Ba5Ti2As6 (space group Pbam) was studied in ML-r2SCAN, where its hole mass equals 0.9 m_e.

CuInSnS4 (space group Imma) was studied in ML-HSE06, where its electronic permittivity equals 7.4.